# Learned estimates of DFT results for possibly hypothetical materials (not calculations)

Be3N2 [P-3m1] | ML-r²SCAN | low-frequency dielectric constant 12
Ag2Al5In5Y [I4/mmm] | ML-r²SCAN | Drude plasma energy ħΩ_p 5.3 eV